Estimates, from a fitted model

# ML-estimated Debye temperature [K]; ML-estimated highest phonon frequency [cm⁻¹]; ML-estimated thermal conductivity [W/mK]; ML-estimated heat of formation [eV/at.]; ML-estimated atomic volume Ω [Å³ per atom]
PrNi₃Ga₉ 347 273 23.9 -0.44 16.1
Yb₀.₆₅₈Ca₀.₂₈₂Fe₄Sb₁₂.₀₇ 286 260 1.49 -0.19 22
HfSiPt₂ 257 338 9.7 -1.05 15.8
SrMn₆Sn₆ (space group P6/mmm) 287 237 5.6 -0.18 19.6
Li₂BaPt 171 357 21.2 -0.45 24
ScPd₂Al 281 277 28.4 -0.94 15.9
Mg₂IrAu 269 293 92 -0.47 15.9
Mo₇Nb₃ 399 291 101 -0.07 16.3
AlH6Tl3 148 1688 1.88 0.11 16.6
LaCdGa 263 178 1.97 -0.54 25
Cr₃Ni 522 305 8.7 0.04 11.7
Co₂SiPd (space group Fm-3m) 372 314 34.4 -0.38 11.9
Ca₂Na 209 168 79 -0.03 42
Zr₀.₅₈Ti₀.₄₂CoSb 397 270 11.9 -0.72 18.0
TiSnPd 338 223 7.9 -0.66 19.4
La₃As₆Rh₂₀ 292 280 10.2 -0.59 16.0
Nb₀.₈Sr₀.₂Au₃P 175 319 7.0 -0.32 17.6
VIr₂C₂ 354 803 15.5 -0.10 11.0
Ce2TiAl8 396 361 12.5 -0.47 19.6
Li₂Mg₃Si₇N₁₂ 900 1017 10.8 -1.36 10.2
NdPdSi 255 312 6.6 -0.99 20
ZnGeSb₂ 259 237 7.4 -0.08 28
Ba₀.₇Sr₀.₃Pb₃ 129 126 10.5 -0.45 33
Nb₀.₀₄Ta₀.₉₆NiGe 345 302 8.6 -0.45 14.1